non-crystalline Ge₂₄.₄Y₁₅.₆O₃₆N₂₄ | ML-HSE06 (remark: a learned potential made the glass) | estimated gap with tail states 3.71 eV